Surrogate-model predictions for real and hypothetical materials (not simulated directly).

We ran ML-r2SCAN on AlSbRh3Au (P3) and found that its estimated bandgap energy is 0.00 eV. When the (10-10) surface plane of La-Mg-Zn compound LaMgZn2 (P63/mmc, no. 194) is calculated with ML-r2SCAN, the electron work function is 3.29 eV. When Y20Zn2Ni5Pd3Rh10 (R-3m, no. 166) is calculated with ML-r2SCAN, the ħω_p is 3.76 eV. When a Ga2OF4(010) slab (Cc, no. 9) (from the bulk band edges) is calculated with ML-r2SCAN, the ionization potential (IP) is 9.75 eV. We ran ML-PBEsol + spin-orbit coupling on Mg28Be3O (magnesium beryllium oxide) (Fddd, no. 70) and found that its bulk resistivity at room temperature is 15.0 μΩ-cm. We ran ML-r2SCAN+rVV10 on single-layer SnS supported on Pd(110) and found that its unrelaxed work of separation W_sep is 3.01 J/m2. When non-crystalline silicon aluminum lanthanum oxide (Si0.77Al0.18La0.05O1.885) is calculated with ML-r2SCAN with HSE06's shift (remark: a learned potential made the glass; this method failed a lab check), the estimated Tauc gap is 6.78 eV. We ran ML-r2SCAN on the (100) surface of Y3Pd4In4 (Immm) and found that its electron work function is 3.94 eV. When Ba2TiO3F2 (P4/nmm, no. 129) is calculated with ML-r2SCAN, the conduction-band effective mass is 1.27 m_e. When a neutral missing bromine atom (V_Br) in Sr2AsBr (R-3m, no. 166) (Br-rich) is calculated with ML-r2SCANh, the ΔEf is 4.35 eV. We ran ML-r2SCAN on CaRhTeO6 (P2/c, no. 13) and found that its static k value is 11.9. When the a-SiO2/a-HfO2 interface with BO_x interlayer (B dose 10.9×10¹⁴ cm⁻²) is calculated with ML-r2SCAN (remark: a learned potential made the glass; this method failed a lab check; the HfO2 is largely crystalline), the Vth shift is -0.140 V. We ran ML-HSE06 + spin-orbit coupling on InAs0.5625P0.4375/In0.875Ga0.125As0.3125P0.6875 on GaSb(001) (remark: this method failed a lab check) and found that its valence band offset of the first layer with respect to the second layer is -0.01 eV. We ran ML-r2SCAN on non-crystalline Te-Ge-Si-Se (11 at.% Ge, 10 at.% Si and 6 at.% Se, balance Te) (remark: a learned potential made the glass) and found that its static dielectric constant is 21.7. When PTI (C2HN3) (P63/mcm, no. 193) is calculated with ML-r2SCAN+rVV10, the mh is 2.36 m_e. When Sr2LuAsO6 (R-3, no. 148) is calculated with ML-r2SCAN, the conduction-band effective mass is 0.46 m_e. We ran ML-r2SCAN+rVV10 on the (110) surface of NaGeNbO5 (P-1) and found that its ionization potential (IP) is 6.99 eV. We ran ML-r2SCAN on BaHgCu2O4 (Amm2) and found that its mh is 2.07 m_e. We ran ML-HSE06 + spin-orbit coupling on an In0.75Al0.25As/AlAs0.4375Sb0.5625 heterostructure grown on In0.375Al0.625As(001) (remark: this method failed a lab check) and found that its valence band offset of the first layer with respect to the second layer is -0.15 eV. We ran ML-r2SCAN on a-SiO₂–La₂O₃ (96.4 mol% SiO₂, 3.6 mol% La₂O₃) (remark: a learned potential made the glass) and found that its form. energy is -2.98 eV/atom. We ran ML-r2SCAN on a neutral Li vacancy in LiUVO6 (P21/c) (Li-rich) and found that its ΔEf is 5.49 eV. When the Sc-Pt-Al compound Sc2Pt2Al3 (Cmcm, no. 63) is calculated with ML-r2SCAN, the ħω_p is 3.31 eV. We ran an ML model of a dielectric-dependent hybrid + spin-orbit coupling on a PbZr0.25Ti0.75O3/Sr0.5Pb0.5Hf0.5Ge0.5O3 heterostructure grown on Ba0.5Pb0.5Sn0.5Ti0.5O3(001) (remark: this method failed a lab check) and found that its valence band offset of the first layer with respect to the second layer is 0.18 eV. When Pbam Ca2SnO4(101) grown on F-43m BP(111)B is calculated with ML-r2SCAN+rVV10 (remark: this method failed a lab check), the work of separation per unit area is 2.02 J/m2.